| Crystal | Space group | Case | Theory | Remark | (0/1-) thermodynamic transition level above the valence band edge [eV] |
|---|---|---|---|---|---|
| Y3Au3Bi4 | I-43d | Bi vacancy | ML-HSE06 | further charges may be stable | 0.61 |
| VRuAs | F-43m | Te on As's site | ML-r²SCAN with HSE06 band edges | further charges may be stable | 1.19 |
| orthorhombic Gd3YV4O16 | C222 | native gadolinium interstitial | ML-HSE06 | further charges may be stable | 4.49 |
| monoclinic LiBaGa3N4 | C2/c | cesium substituting for barium | ML-r²SCAN with HSE06 band edges | further charges may be stable | 0.48 |
| tetragonal Cu2ZnGeTe4 | I-4 | nitrogen substituting for tellurium | ML-r²SCAN+rVV10 with HSE06 band edges | further charges may be stable | 0.03 |
| monoclinic KSb | P21/c | tin substituting for antimony | ML-r²SCAN+rVV10 with HSE06 band edges | further charges may be stable | 0.80 |
| tetragonal K2GaBS4 | I-4 | missing potassium atom | ML-HSE06 | further charges may be stable | 0.42 |
| trigonal SnS2 | P-3m1 | vanadium substituting for tin | ML-DD-RSH-CAM | further charges may be stable | 1.49 |
| monoclinic CaP3 | C2/m | carbon substituting for phosphorus | ML-r²SCAN with HSE06 band edges | further charges may be stable | 0.18 |
| cubic InAl3P4 | P-43m | magnesium substituting for indium | ML-DD-RSH-CAM | further charges may be stable | 0.16 |
| orthorhombic Ho2TeS2 | Immm | missing sulfur atom | ML-r²SCAN with HSE06 band edges | further charges may be stable; 4f levels left out | 2.60 |
| AgBiSCl2 | Cmcm | Ni on Bi's site | ML-r²SCAN with HSE06 band edges | further charges may be stable | 0.28 |
| LiAlGe | F-43m | Mg on Al's site | ML-r²SCAN with HSE06 band edges | further charges may be stable | 0.02 |
| orthorhombic CaGeN2 | P212121 | missing nitrogen atom | ML-HSE06 | further charges may be stable | 2.68 |
| Y2(CN2)3 | R-3c | Zr on Y's site | ML-HSE06 | further charges may be stable | 4.35 |
| monoclinic CaLu2ZrS6 | C2/c | aluminum substituting for zirconium | ML-HSE06 | further charges may be stable | 0.43 |
| tetragonal BiOCl | P4/nmm | tin substituting for bismuth | ML-r²SCAN+rVV10 with HSE06 band edges | further charges may be stable | 2.01 |
| Mg3WO6 | R-3 | Nb on W's site | ML-r²SCAN with HSE06 band edges | further charges may be stable | 1.19 |
| AgScTeSe | Cc | O on Te's site | ML-r²SCAN+rVV10 with HSE06 band edges | further charges may be stable | 1.45 |
| trigonal GeSb2Se2S3 | P-3m1 | native germanium interstitial | ML-r²SCAN+rVV10 with HSE06 band edges | further charges may be stable | 0.61 |
| monoclinic Na3BP2 | P21/c | missing sodium atom | ML-r²SCAN with HSE06 band edges | further charges may be stable | 0.41 |
| Rb8InNi3I4O24 | C2/m | N on O's site | ML-r²SCAN with HSE06 band edges | further charges may be stable | 2.23 |
| KSbH2Cl8 | P-1 | H vacancy | ML-r²SCAN+rVV10 with HSE06 band edges | further charges may be stable | 2.26 |
| monoclinic K3LiGe8As12 | C2/m | cobalt substituting for lithium | ML-r²SCAN+rVV10 with HSE06 band edges | further charges may be stable | 0.84 |
| monoclinic BeZnSe2 | Cm | missing selenium atom | ML-HSE06 | further charges may be stable | 2.55 |
| tetragonal Cd2SnSe4 | I-4 | selenium on the tin site | ML-r²SCAN+rVV10 with HSE06 band edges | further charges may be stable | 1.47 |
| rhombohedral DyTm3O6 | R3 | hydrogen substituting for oxygen | ML-DD-RSH-CAM | further charges may be stable; 4f levels left out | 6.48 |
| tetragonal B22P3S4 | P-4 | boron on the sulfur site | ML-HSE06 | further charges may be stable | 0.98 |
| monoclinic Cu2Al2SeS3 | C2 | missing copper atom | ML-HSE06 | further charges may be stable | 0.14 |
| monoclinic AuAl3N4 | P21 | native nitrogen interstitial | ML-HSE06 | further charges may be stable | 1.76 |
| Ca2SnO4 | Pbam | Al on Sn's site | ML-r²SCAN with HSE06 band edges | further charges may be stable | 1.46 |